According to ML-r2SCAN+rVV10, Fm3̄m GeTe(100) grown on I4/mmm Ba₂HfS₄(001) (remark: this method failed a lab check) has a work of separation of 0.51 J/m².

According to ML-r2SCAN+rVV10, Cmcm BaPd(010) grown on Fd3̄m LaMg₂(111), fit 3 (remark: this method failed a lab check) has a work of separation of 1.09 J/m².

According to ML-r2SCAN+rVV10, Fm3̄m HfN(100) grown on P4/mmm K₂PdCl₄(001) (remark: this method failed a lab check) has a work of separation of 0.96 J/m².

At the ML-r2SCAN+rVV10 level, Fm3̄m Pd(111) grown on P6̄2m NaO(0001) (remark: this method failed a lab check) shows a work of separation of 1.24 J/m².

At the ML-r2SCAN+rVV10 level, Pm3̄m Ti₃AlC(100) grown on P3₂21 SiO₂(101̄0) (remark: this method failed a lab check) shows a work of separation of 3.30 J/m².

At the ML-r2SCAN+rVV10 level, Pnma GeS(100) grown on F4̄3m AlP(110) (remark: this method failed a lab check) shows a work of separation of 0.45 J/m².

According to ML-r2SCAN+rVV10, C2/m Ni3Sn4(001) on R-3 CaSnF6(01-12) (remark: this method failed a lab check) has a work of separation of 0.43 J/m².

According to ML-r2SCAN+rVV10, P6̄m2 WC(101̄1) grown on Fdd2 Sr₃P₄(100), fit 2 (remark: this method failed a lab check) has a work of separation of 2.30 J/m².